# Output of a DFT surrogate (not calculations)

Li2SiAs2 (Ibam, orthorhombic), (100) facet | an ML model of the study of adsorption in HSE06 (starting from r2SCAN's structures) | energy of oxygen adsorption with the Heyd–Scuseria–Ernzerhof (HSE06) functional: 0.16 eV
ZrCo5 (P6/mmm, hexagonal), (10-10) facet | ML-r2SCAN | r2SCAN-calculated adsorption energy E_ads for NH3: -1.15 eV
silicon dioxide (C2/m, monoclinic), (010) facet | ML-RPBE | Ead of H using RPBE: 0.18 eV
Cu2HfTe3 (C2/m, monoclinic), (001) facet | ML-BEEF-vdW, on RPBE's structures | E_ads(O) from BEEF-vdW: 0.32 eV
Mg4In5Ga3 (P-43m, cubic), (100) facet | an ML model of the study of adsorption in HSE06+D4 (starting from r2SCAN's structures) | E_ads(S) from HSE06+D4: -1.45 eV
In2Cu2Sb (P4/mbm, tetragonal), (301) facet | ML-RPBE | Ead of C using RPBE: 4.02 eV
Y3In (P63/mmc, hexagonal), (10-10) facet | ML-RPBE | Ead of H using RPBE: -0.90 eV
HoFeC2 (Cmcm, orthorhombic), (130) facet | ML-RPBE | Ead of H using RPBE: -0.64 eV